amorphous In21Ta11Si14S54 by ML-r²SCAN+rVV10 (remark: a learned potential made the glass) => formation energy -0.62 eV/atom